Output of a DFT surrogate for known or invented materials

When Fe2PdGa4 [C2/m] is calculated with ML-r²SCAN, the bulk modulus is 110 GPa.